A fitted model's guesses for known or invented materials (not calculations):

Ti8PtAu3 (P4/mmm)
functional: ML-r²SCAN
modulus of rigidity: 65 GPa